Estimated by a model fitted to DFT

Compound	Method	Remark	W_sep [J m-2]
Mo2B(211)/Ba2ZrO4(001) interface	ML-r²SCAN+rVV10	this method failed a lab check: work of separation	1.22
film of CoAl(110) on NiGe(111)	ML-r²SCAN+rVV10	this method has passed no lab check, and failed one on pairs that react	3.02
I4/mcm Nb5Ge3(211) on P4/nmm InBi(001)	ML-r²SCAN+rVV10	-	1.96
LaCu2(0001)/La4Ti3O12(0001) interface	ML-r²SCAN+rVV10	this method failed a lab check: work of separation	1.23
Nb3Au(111)/SrZn2P2(0001) interface	ML-r²SCAN+rVV10	this method failed a lab check: work of separation	2.91
TaB2(10-11)/WC(10-10) interface	ML-r²SCAN+rVV10	-	3.62
CrB(111)/YGa2(10-11) interface	ML-r²SCAN+rVV10	-	2.76
Fddd TiGe2(111) on P63mc CuI(11-20)	ML-r²SCAN+rVV10	this method failed a lab check: work of separation	0.54